Machine-learning estimates for known or invented materials (not first-principles results):

## Ta3W3S4 [P4mm]
ML-r2SCAN results
reflectance (650 nm): 50.7 %

## SrGa12S19 [P63/mmc]
ML-r²SCAN+U shifted to the HSE06 gap results
refractive index at 589 nm (across c): 2.60

## V(110) on SiC(110) (zinc blende structure)
ML-r²SCAN+rVV10 results
remark: this method failed a lab check
work of adhesion (at most twice the metal's surface energy): 4.70 J/m²

## MnIr₅Si [No. 123]
ML-r2SCAN results
spin polarisation at Fermi level: 14 %

## Be(0001) on LaAlO3(10−10) (rhombohedral perovskite structure)
ML-r²SCAN+rVV10 results
spacing: 1.79 Å

## K₃PaNp₂O₉ [No. 5]
ML-r²SCAN+U results
magnetisation: 0.152 T

## Y2Mn17C2 [P1]
ML-r2SCAN results
states at Fermi level: 0.585 per eV per atom

## K2Al2C3O10 [Fdd2]
ML-r2SCAN results
volume: 13.1 Å³/atom

## MoNi2Au [I-4m2]
ML-r2SCAN results
absorption of a small sphere in water (700 to 1350 nm): 3.37 μm²/μm³

## farringtonite-type MgCo₂(PO₄)₂, at T = 300 K
ML-r²SCAN+U results
median speed (heat carriers): 3.11 km/s

## C₁₀H₈SnN₆O₄S₂ [No. 2]
ML-r²SCAN+rVV10 shifted to the HSE06 gap results
direct absorption at 589 nm: 0.0 per μm

## ZrO₂(100) [Pca2₁] on BeTe(110) [F4̄3m], fit 2
ML-r²SCAN+rVV10 with HSE06 band edges results
conduction offset (film less substrate): -0.75 eV

## RbAg₂NbSe₄ [No. 40]
ML-r2SCAN results
r2SCAN gap without the coupling: 1.71 eV

## SrCa2AsN [P4/mmm]
ML-HSE06 results
electronic polarisability: 18.6 Å³ per formula unit

## Sr₅Al₆O₁₄ [No. 136]
ML-r2SCAN results
highest polar longitudinal frequency: 932 cm-1

## Si₂MoH₂ [No. 139]
ML-r2SCAN results
elastic constant (C33): 234 GPa